Estimated by a model fitted to DFT

Calculations on I4/mmm WSi2(101) on Fm-3m Pt(100) with ML-r2SCAN+rVV10 yield a work of separation (WoS) of 4.8 J/m2.
Calculations on Ag2F(10-10) (P-3m1) deposited on GeSe(100) (Pnma) with ML-r2SCAN+rVV10 (remark: this method failed a lab check: work of separation) yield a work of separation (WoS) of 0.8 J/m2.
Calculations on YH2(111) (Fm-3m) deposited on TeO3(0001) (R-3c) with ML-r2SCAN+rVV10 (remark: this method failed a lab check: work of separation) yield a work of separation (WoS) of 6.3 J/m2.
With ML-r2SCAN+rVV10, we obtain for I4/mcm Ta2Ni(110) on Pnnm FeP2(010) (remark: this method failed a lab check: work of separation) a work of separation (WoS) of 4.5 J/m2.
Calculations on Fm-3m ScB12(100) on Cmcm Gd3NbO7(010) with ML-r2SCAN+rVV10 (remark: this method failed a lab check: work of separation) yield a work of separation (WoS) of 1.4 J/m2.
With ML-r2SCAN+rVV10, we obtain for LaNi2(111) (Fd-3m) deposited on AlSb(111)A (F-43m) (remark: this method failed a lab check: work of separation) a work of separation (WoS) of 2.1 J/m2.
Calculations on CoSi(100) (P213) deposited on BaO2(001) (I4/mmm) with ML-r2SCAN+rVV10 (remark: this method failed a lab check: work of separation) yield a work of separation (WoS) of 2 J/m2.
With ML-r2SCAN+rVV10, we obtain for Ti2N(110) (P42/mnm) deposited on ZrRu(111) (Pm-3m) a work of separation (WoS) of 4.5 J/m2.